| compound | space group | system | theory | remark | result |
|---|---|---|---|---|---|
| amorphous Al94Se6 oxide | - | - | ML-DFT-r2SCAN | a learned potential made the glass | static k value 9 |
| 1L SnSe2 supported on Ag(110) | - | - | ML-r²SCAN+rVV10 with HSE06 band edges | this method failed a lab check | n-SBH 0.0 eV |
| amorphous Ta69Zr31 | - | - | ML-DFT-r2SCAN | a learned potential made the glass; the modulus is about 15% above a fully relaxed glass's | modulus of elasticity 101 GPa |
| MgInGaO4 | No. 160 | interstitial Mg (Mg_i) diffusion, ion charge: 2, path: the easiest | ML-r²SCAN on a learned potential's paths | - | barrier height for migration 1.0 eV |
| melt-quenched amorphous In0.4Ge0.37Zr0.23O1.8 | - | - | ML-r²SCAN+rVV10 | a learned potential made the glass | mass per unit volume 5.6 g/cc |
| melt-quenched amorphous Ga0.75Sn0.16Si0.09O1.625 | - | - | ML-DFT-r2SCAN | a learned potential made the glass | static k value 11 |
| 1L GeS supported on Mo(110) | - | - | ML-r²SCAN+rVV10 with HSE06 band edges | this method failed a lab check | n-SBH 1.0 eV |
| (11-20)-oriented HfZrNi2 surface | No. 166 | - | ML-DFT-PBEsol | - | workfunction 4.0 eV |